Estimates for ideal, clean interfaces

Nb₃Ge(110) covered by TaB₂(101̄2) / ML-r2SCAN+rVV10 / work of separation: 4.57 J/m2
PtTe₂(0001) covered by hexagonal La(0001) / ML-r2SCAN+rVV10 / work of separation: 1.92 J/m2